At the ML-r2SCAN+rVV10 level, Ag3PaSe8 in I-42m shows an electron band mass of 4.1 m_0.
According to ML-r2SCAN+rVV10, F-43m BAs(111)B covered by P-3m1 Sc2C(01-11), coincidence cell 2 (remark: this method failed a lab check) has a W_sep of 2.92 J m⁻².
According to ML-r2SCAN+U, Hg3SiS2F6 in P-3m1 (remark: without LO-TO splitting) has a highest Γ-point phonon frequency of 707 cm^-1.
According to ML-r²SCAN, SmRhHg in #189 has a plasma frequency ωp of 3.29 eV.
According to ML-HSE06, interstitial O in C20H24N2O10 in P-1 (remark: further charges may be stable) has a (+1/0) defect level above the top of the valence band of 0.64 eV.
At the ML-r²SCAN level, OsTi deposited on a-ZrO2 (remark: a learned potential made the glass; this method failed a lab check) shows an EWF of 3.90 eV.
At the ML-r2SCAN+rVV10 level, Pnma Ni2Ge(100) covered by Fd-3m Si(100) (remark: this method failed a lab check) shows a W_sep of 3.10 J m⁻².
At the ML-r²SCAN level, Ba7Ta8O24 in P-3m1 shows an E_form of -3.20 eV/atom.
According to an ML model of the study of adsorption in HSE06+D4 (starting from r2SCAN's structures), Sc12Bi3Pt6Rh4W2(311) in #12 has a ΔE_O* (HSE06+D4) of -2.58 eV.
At the ML-r2SCAN with HSE06 band edges level, Hf2Si on an AlGaN2(0001) substrate (remark: this method failed a lab check) shows an n-type Schottky barrier height of 0.78 eV.
According to ML-PBEsol, ordered Zr0.25Ti0.75C in #166 has a shear modulus G of 183 GPa.
At the ML-r2SCAN with HSE06 band edges level, FeCo2Ga on a F-terminated diamond(111) substrate (remark: this method failed a lab check) shows an n-type Schottky barrier height of 0.87 eV.
According to ML-r2SCAN+rVV10 with HSE06 band edges, monolayer WS2 on Ir(100) (remark: this method failed a lab check) has an n-type Schottky barrier height of 0.94 eV.
At the ML-r2SCAN+rVV10 level, Pm-3n V3Ge(100) covered by Fm-3m TaN(100), coincidence cell 2 (remark: this method failed a lab check) shows a W_sep of 3.25 J m⁻².
According to ML-r2SCAN+rVV10 with HSE06 band edges, monolayer MoSe2 on Pb(111) (remark: this method failed a lab check) has an n-type Schottky barrier height of 0.48 eV.
At the ML-r2SCAN+rVV10 with HSE06 band edges level, SrMoO4(112) with a Mo(110) overlayer shows an n-type Schottky barrier height of 0.79 eV.
According to ML-r2SCAN+rVV10 with HSE06 band edges, the R-3m LaSb5O12(10-14)/Fm-3m PbO(100) interface has a hole barrier from LaSb5O12 into PbO of -2.36 eV.
At the ML-r²SCAN level, amorphous Zr63Hf34Al3 oxide (remark: a learned potential made the glass) shows a low-frequency dielectric constant of 22.0.
At the ML-r²SCAN level, bromine in hexagonal close-packed cobalt at 550 K shows a free energy change per solute atom on segregation from the bulk to grain boundaries of -1.12 eV.
At the ML-r2SCAN+rVV10 level, MoSi2(001) with a Ti(0001) overlayer (remark: this method failed a lab check) shows a W_sep of 4.74 J m⁻².
At the ML-r²SCAN level, LiAl2NbN4 in #4 shows an average lattice thermal conductivity κL at room temperature without isotope scattering (Boltzmann transport equation, r2SCAN) of 40 W/(m·K).
At the ML-r²SCAN level, TmSiAg2Sn in #225 shows a bulk modulus B of 91 GPa.
According to ML-r2SCAN+rVV10, P-6m2 MoC(11-20) on P63/mmc MoSe2(0001) (remark: this method failed a lab check) has a W_sep of 1.02 J m⁻².
According to ML-r²SCAN, the Ti(S) alloy at 700 K has a free energy change per solute atom on segregation from the bulk to grain boundaries of -0.48 eV.
At the ML-r²SCAN level, VB in Cmcm shows an unscreened plasma frequency ωp from the r²SCAN functional of 4.07 eV.
According to ML-r²SCAN, Na4IrO5 in I4 has a direction-averaged coefficient of linear thermal expansion (CLTE) at room temperature of 21.1 ppm/K.
At the ML-r2SCAN with HSE06's shift level, melt-quenched amorphous Ta25Zn6.2O68.8 (remark: a learned potential made the glass; this method failed a lab check) shows an estimated E_Tauc of 4.69 eV.
At the ML model of a learned potential level, melt-quenched amorphous germanium-silicon-tellurium (30 at.% Ge, 21 at.% Si and 49 at.% Te) shows a mass density of 4.72 g/cm³.
According to ML-r²SCAN, ErMoB4(110) in #65 has a work function φ of 4.09 eV.
According to ML-r²SCAN, lanthanum in hexagonal close-packed cobalt at 450 K has a free energy change per solute atom on segregation from the bulk to grain boundaries of -1.81 eV.
According to ML-r²SCAN, the (0001) surface of Ca2LaNi6Pt3 in R-3m has a work function φ of 2.67 eV.
At the ML-PBEsol level, LuV3C4 in #65 shows a shear modulus G of 180 GPa.